Estimates, from a fitted model

Columns: ML-estimated band gap [electron-volts]; ML-estimated Debye θ [kelvin]; ML-estimated maximum zone-centre phonon frequency [cm⁻¹]; ML-estimated low-frequency dielectric constant
Na₂GaO₃ = 4.2 430 702 7.3
Ge₀.₆TePb₀.₄ = 0.47 170 159 50
Cs₂O₅ = 2.1 140 1222 6.4
AgBiTe₂O₆ (Pnma) = 3.0 230 726 22
Zn₂Si = 0.9 410 263 20
Al₀.₇₅Ga₀.₂₅Sb = 1.3 290 335 13
NaYGe₀.₇₄Si₀.₂₆S₄ = 3.2 280 494 11
B0.05Ga0.95As = 1.4 350 426 13
BiCuO₂ = 1.7 240 635 23
Tl₈Sb₂₁P₁₉Pb₄S₆₈ = 1.9 190 528 28
BN₀.₉₈₂₈O₀.₀₁₇₂ = 6.1 1600 1242 6.2
Cr₀.₂Bi₃.₈BrCl₃O₄ = 2.5 190 540 39
Zn₀.₂Mn₀.₈S = 3.0 290 325 10
RuSi₀.₅₁Ge₀.₄₉ = 0.19 430 411 49
KGaTe₂ = 1.6 160 227 10
Tm₃Pb₁₀Br₃O₁₃ = 2.8 180 621 21